Machine-learning estimates, not calculations

Compound & Method & Work of separation [J m-2] \\
\hline
Ta$_4$N$_5$ (001) (I4/m) on top of ScPt (110) (Pm$\bar{3}$m) & ML-r2SCAN+rVV10 & 2.3 \\